Values estimated by a neural network (not calculations).

Task: estimate the ML-r²SCAN result for rhombohedral Al12Ir6Ba [R-3m].
Answer: shear modulus G 65 GPa